Task: estimate the ML-r2SCAN with HSE06 band edges result for La2Ni3 on top of SiGe(110) (remark: this method failed a lab check).
Answer: Ec − EF at the interface 0.70 eV

Task: estimate the ML-r2SCAN with HSE06 band edges result for V3Rh on β-Ga2O3(001) (remark: this method failed a lab check).
Answer: Ec − EF at the interface 0.03 eV

Q: What does ML-r2SCAN with HSE06 band edges give for Hf on top of AlN(10-10) (remark: this method failed a lab check)?
A: The Ec − EF at the interface is 2.48 eV.

Q: What does ML-r2SCAN with HSE06 band edges give for Ta2Co on 6H-SiC(0001) (remark: this method failed a lab check)?
A: The Ec − EF at the interface is 0.93 eV.

Task: estimate the ML-r2SCAN with HSE06 band edges result for TiAl3 on BAs(001) (remark: this method failed a lab check).
Answer: Ec − EF at the interface 1.09 eV

Task: estimate the ML-r2SCAN with HSE06 band edges result for ScIr2 on top of AlGaN2(000-1) (remark: this method failed a lab check).
Answer: Ec − EF at the interface 0.80 eV

Task: estimate the ML-r2SCAN with HSE06 band edges result for ScNi2Ga on top of GaN(000-1) (remark: this method failed a lab check).
Answer: Ec − EF at the interface 0.38 eV

Q: What does ML-r2SCAN with HSE06 band edges give for Hf2Cu on top of c-BN(001) (remark: this method failed a lab check)?
A: The Ec − EF at the interface is 2.98 eV.

Q: What does ML-r2SCAN with HSE06 band edges give for Rh2Sn on top of 6H-SiC(0001) (remark: this method failed a lab check)?
A: The Ec − EF at the interface is 1.19 eV.

Task: estimate the ML-r2SCAN with HSE06 band edges result for CaGe on top of Ge(110) (remark: this method failed a lab check).
Answer: Ec − EF at the interface 0.60 eV

Q: What does ML-r2SCAN with HSE06 band edges give for YIr2 on top of CdZnTe2(001) (remark: this method failed a lab check)?
A: The Ec − EF at the interface is 0.45 eV.

Q: What does ML-r2SCAN with HSE06 band edges give for PdSb2 on top of ZnO(10-10) (remark: this method failed a lab check)?
A: The Ec − EF at the interface is 0.17 eV.

Q: What does ML-r2SCAN with HSE06 band edges give for ZrOs on top of 4H-SiC(0001) (remark: this method failed a lab check)?
A: The Ec − EF at the interface is 1.34 eV.

Task: estimate the ML-r2SCAN with HSE06 band edges result for CuAl2 on AlN(000-1) (remark: this method failed a lab check).
Answer: Ec − EF at the interface 1.94 eV

Q: What does ML-r2SCAN with HSE06 band edges give for ErSi on N-terminated diamond(001) (remark: this method failed a lab check; 4f levels left out)?
A: The Ec − EF at the interface is 3.42 eV.

Task: estimate the ML-r2SCAN with HSE06 band edges result for Mg2Y on top of 4H-SiC(000-1) (remark: this method failed a lab check).
Answer: Ec − EF at the interface 1.68 eV